SrZn₁₅S₁₆ [Pc, No. 7]
functional: ML-HSE06
predicted band gap: 3.25 eV